Surrogate-model predictions

ML-predicted r2SCAN+rVV10 predicts that F-43m NiMnSb(111) grown on Pm-3m NdZn(100) has an ideal work of separation (W_sep) of 2.64 J/m2.
ML-predicted r2SCAN+rVV10 gives CuPd(110) on Ti5Si3(10−10) (Mn5Si3 structure) (remark: this method has passed no lab check, and failed one on pairs that react) a separation work of 4.39 J/m2.
ML-predicted r2SCAN+rVV10 predicts that Fm-3m Pd(100) on Pm-3m ErMg(111) has an ideal work of separation (W_sep) of 4.41 J/m2.
ML-predicted r2SCAN+rVV10 gives P42/mnm MoO2(001) on Fm-3m BaS(100) (remark: this method failed a lab check: work of separation) an ideal work of separation (W_sep) of 0.9 J/m2.
ML-predicted r2SCAN+rVV10 predicts that P-3m1 Ta2C(0001) on I4/m Ga2Te5(100) (remark: this method failed a lab check: work of separation) has an ideal work of separation (W_sep) of 2.62 J/m2.
ML-predicted r2SCAN+rVV10 gives R-3m KPrTe2(10-14) grown on F-43m BP(110) an ideal work of separation (W_sep) of 0.76 J/m2.
ML-predicted r2SCAN+rVV10 gives Cmcm TaB(010) grown on P4/mbm KAlF4(001) (remark: this method failed a lab check: work of separation) an ideal work of separation (W_sep) of 0.33 J/m2.
ML-predicted r2SCAN+rVV10 gives the interface between W(110) and matlockite-structured BiOCl(001) (remark: this method failed a lab check: a work of adhesion's change between two substrates) a separation work of 0.6 J/m2.